Estimates from a network trained on simulations for materials that may not exist (not first-principles results).

## ZnBeTe2 (R3m), O_i center
an ML model of the study of a defect (r²SCAN, against HSE06's band edges) results
remark: further charges may be stable
defect formation enthalpy at mid-gap EF under the growth conditions most favourable to the defect: 2.6 eV

## Li2Mg6Ga2Co4NiPt4 (P3m1)
ML-DFT (r2SCAN) results
elastic shear modulus: 53 GPa

## Fe7Ag16Ge3 (P-1)
ML-r²SCAN, quasi-harmonic to first order results
αV/3 at room temperature (r2SCAN): 19 ppm/°C

## Hf3Pd/a-Al2O3
ML-DFT (r2SCAN) results
remark: a learned potential made the glass
work of adhesion Wad for rigid separation: 3.5 J/m^2

## Cr(110) on ReO3(110) (rhenium trioxide structure)
ML-r²SCAN+rVV10 results
remark: this method failed a lab check
W_sep: 3.0 J/m^2

## Zn2CrNi3B (Pnma)
ML-DFT (r2SCAN) results
remark: without LO-TO splitting
maximum zone-center phonon frequency (no LO-TO splitting): 684 cm-1

## Si3Ge3O8 (P21/c), (100) surface
an ML model of the study of adsorption in HSE06 (starting from r²SCAN's structures) results
hydrogen adsorption energy calculated with the HSE06 hybrid functional: 0.5 eV

## C27H28AsI2NPd (P1)
ML-r²SCAN+rVV10 results
ΔEf: 0.0 eV atom⁻¹

## SrCdMgTeO6 (R-3m), (0001) surface
ML-DFT (r2SCAN) results
ionization potential (IP): 5.3 eV

## film of I-43d Y2C3(100) on Fm-3m CaO(100)
ML-r²SCAN+rVV10 with HSE06 band edges results
remark: this method failed a lab check
electron Schottky barrier: 1.6 eV

## a-Ti0.53Zr0.31Hf0.09Y0.07O1.96
ML-r²SCAN+rVV10 results
remark: a learned potential made the glass
ΔEf: -3.5 eV atom⁻¹

## InP2 (P63/mmc)
ML-optB86b-vdW results
predicted Eg: 0.0 eV